Surrogate-model predictions

- monoclinic ZrO2 (P21/c), single N atom replacing O directly beside the Se-on-O substitution: surrogate HSE06 binding energy for E_F pinned at the host's own trapped hole's level -1.49 eV